ML-r²SCAN+rVV10 predicts that Nb7Bi5O7F36 (P1) has an electron density-of-states effective mass of 13 m₀. ML-r²SCAN+rVV10 predicts that Ba3MgU2S9 (P-3m1) has an electron density-of-states effective mass of 7 m₀. ML-r²SCAN+U gives Ca2TaBiO6 (P21/c) an electron density-of-states effective mass of 1.0 m₀. ML-r²SCAN+rVV10 gives LiTaOBr2Cl2 (C2) an electron density-of-states effective mass of 4 m₀. ML-DFT (r2SCAN) gives BaMg2(CO3)2F2 (R3m) an electron density-of-states effective mass of 1.5 m₀. ML-r²SCAN+U predicts that Ba3MnMoO7 (I4mm) has an electron density-of-states effective mass of 2.1 m₀. ML-r²SCAN+rVV10 predicts that HfHSI (R3m) has an electron density-of-states effective mass of 4 m₀. ML-r²SCAN+rVV10 predicts that Li6TcAg2Ir3Pb4Cl32 (Ama2) has an electron density-of-states effective mass of 7 m₀. ML-r²SCAN+rVV10 gives Rb2GeOSe2 (Pc) an electron density-of-states effective mass of 0.4 m₀. ML-DFT (r2SCAN) gives Tl2LaGaO8 (Cmmm) an electron density-of-states effective mass of 0.5 m₀. ML-DFT (r2SCAN) predicts that Ra3ZnCr3SnSe4O24 (P21) has an electron density-of-states effective mass of 10 m₀. ML-DFT (r2SCAN) predicts that Na2Si2O5 (Pna21) has an electron density-of-states effective mass of 0.5 m₀.